Compound  Method  Remark  Work of separation [J/m²]
trigonal zirconium ditelluride (0001) on top of cubic LaMg(110)  ML-r2SCAN+rVV10  this method failed a lab check  1.33
Pnma Ni3B(010) on P21/m PbTi3O7(100)  ML-r2SCAN+rVV10  this method failed a lab check  1.72
rhombohedral boron(11-20) on top of hexagonal scandium diboride (11-20)  ML-r2SCAN+rVV10  this method failed a lab check  4.06
monoclinic Ag2ZnSiO4(010) on top of rhombohedral CaSnF6(11-20)  ML-r2SCAN+rVV10  this method failed a lab check  0.97
rock-salt thorium monoselenide (100) on top of cubic SrTl(100)  ML-r2SCAN+rVV10  this method failed a lab check  1.31
hexagonal palladium monotelluride (0001) on top of zircon-type gadolinium vanadate (100)  ML-r2SCAN+rVV10  this method failed a lab check  0.46
R-3m BaSiF6(11-20) on Cmcm Pd3Te2(010)  ML-r2SCAN+rVV10  this method failed a lab check  0.37
orthorhombic perovskite sodium magnesium fluoride (010) on top of hexagonal potassium bismuthide (10-10)  ML-r2SCAN+rVV10  this method failed a lab check  0.46
tetragonal niobium tetratelluride (100) on top of tetragonal tin monoxide (001)  ML-r2SCAN+rVV10  this method failed a lab check  0.30
tetragonal Pd4Se(100) on top of hexagonal Nb2AlC(0001), lattice match 2  ML-r2SCAN+rVV10  this method failed a lab check  5.04
Fm-3m Co2FeGa(100) on Fm-3m LaSe(100), fit 2  ML-r2SCAN+rVV10  this method failed a lab check  2.06
Cmcm TiSi2(010) on Pnma Sr3GeO(100)  ML-r2SCAN+rVV10  this method failed a lab check  1.34
Pm-3m SrTiO3(110) on P63/m Ca5P3O12F(11-20)  ML-r2SCAN+rVV10  this method failed a lab check  0.99
monoclinic molybdenum dioxide (010) on top of cubic rubidium sulfide (110)  ML-r2SCAN+rVV10  this method failed a lab check  0.81
cubic zinc sulfide (110) on top of tetragonal zinc gallium telluride (100)  ML-r2SCAN+rVV10  this method failed a lab check  0.15
Im-3m Na(100) on P4/nmm AgLaOS(001)  ML-r2SCAN+rVV10  this method failed a lab check  1.51
P6/mmm AlB2(10-11) on R-3c ZnCO3(10-14)  ML-r2SCAN+rVV10  this method failed a lab check  0.83
P63mc ZnO(11-20) on P4/nmm ZrSiSe(001)  ML-r2SCAN+rVV10  this method failed a lab check  0.53
cubic YbHg(100) on top of cubic indium phosphide (100)  ML-r2SCAN+rVV10  this method failed a lab check  2.45
R-3m Sb2Te2Se(0001) on P63/mmc NbSe2(0001)  ML-r2SCAN+rVV10  this method failed a lab check  0.34
Pm-3m FeNi3(110) on R-3 La4Ti3O12(10-14)  ML-r2SCAN+rVV10  this method failed a lab check  1.87
monoclinic ScAl3N4(010) [wurtzite (11-20)] on top of fcc palladium(111)  ML-r2SCAN+rVV10  this method failed a lab check  2.61
tetragonal nickel fluoride (110) on top of tetragonal BST50(110) [perovskite (100)]  ML-r2SCAN+rVV10  this method failed a lab check  1.33
tetragonal niobium arsenide (001) on top of rhombohedral LaCuO2(01-12)  ML-r2SCAN+rVV10  this method failed a lab check  2.21
I41/amd Mo2N(100) on Pnma Sb2Se3(100)  ML-r2SCAN+rVV10  this method failed a lab check  1.72
R-3c Al6Ge5(10-11) on I-42d CuGaS2(101)  ML-r2SCAN+rVV10  this method failed a lab check  1.34
spinel magnesium scandium sulfide (110) on top of hexagonal chromium antimonide (10-10)  ML-r2SCAN+rVV10  this method failed a lab check  0.83
hexagonal hafnium(0001) on top of rock-salt terbium monotelluride (100)  ML-r2SCAN+rVV10  this method failed a lab check  2.00
rhombohedral Ba2PCl(0001) on top of titanium dioxide (100) (P42/mnm)  ML-r2SCAN+rVV10  this method failed a lab check  0.58
cubic magnesium germanide (111) on top of columbite magnesium niobate (010)  ML-r2SCAN+rVV10  this method failed a lab check  0.99
tetragonal zirconia(001) on top of monoclinic strontium metaniobate (010)  ML-r2SCAN+rVV10  this method failed a lab check  1.67
Pm-3m PrMg(100) on Fd-3m ZnAl2O4(110)  ML-r2SCAN+rVV10  this method failed a lab check  2.47